Estimates, from a fitted model

Columns: ML-estimated band gap [eV]; ML-estimated enthalpy of formation from the elements [eV/atom]; ML-estimated mean atomic volume [Å³]
Ca0.23Zn0.77O = 3.47 -2.11 12.72
Ag2.85Li0.15PSe4 = 1.68 -0.20 23.9
MgLaSbO = 1.42 -2.09 22.6
ZnAlLaO4 = 4.89 -3.13 12.12
Sn5Zn4Na5H4S17N = 2.59 -0.74 22.6
PtV2S6 = 0.48 -0.76 17.60
Ca8B5O15F = 6.59 -3.26 12.37
NaCu3Si2O6 = 3.21 -2.02 11.75